Estimated by a model fitted to DFT

Crystal, Theory, Remark, Separation work [J m⁻²]
P213 PtAl(111) on P63/mmc LiNbO2(0001), ML-estimated r²SCAN+rVV10, this method failed a lab check: work of separation, 1.49